Estimates, from a fitted model

Columns: ML-estimated band gap [eV]; ML-estimated heat of formation [eV/atom]; ML-estimated thermal conductivity [W/(m K)]; ML-estimated melting point [kelvin]
Ba2P4(TeO6)3 4.60 -2.29 1.73 1205
Ni4.64GaSn0.36O7 3.46 -1.51 7.1 1910
GePb1.2Ba0.8Se4 1.60 -0.87 0.451 1111
Sn0.97Ge0.03S2 2.21 -0.51 3.65 1006
Cd0.16Hg0.84Te 0.14 -0.21 0.87 927
CrSeBr 1.33 -0.86 3.70 1131
Cs0.6K2.4Sb 1.07 -0.53 0.62 933
Li3Sm14S6O36 5.41 -3.05 1.55 1713